Formula & Symmetry & Case & Theory & Result \\
\hline
BaLu2ThBi2Te9 & No. 160 & - & ML-r2SCAN+rVV10 and r2SCAN & mean LO phonon frequency ωLO 14.7 meV \\
Ru3Al2B2 & No. 65 & - & ML-r2SCAN & figure of merit ρλ along the optimal transport axis 10.6 ×10⁻¹⁶ Ω m² \\
Ba2Y3Si4 & No. 14 & - & ML-r2SCAN & g(EF) 0.391 per eV per atom \\
Na5Mg3NbZn2O10 & No. 167 & temp. 300 K & ML-r2SCAN & lattice thermal diffusivity 1.40 mm²/s \\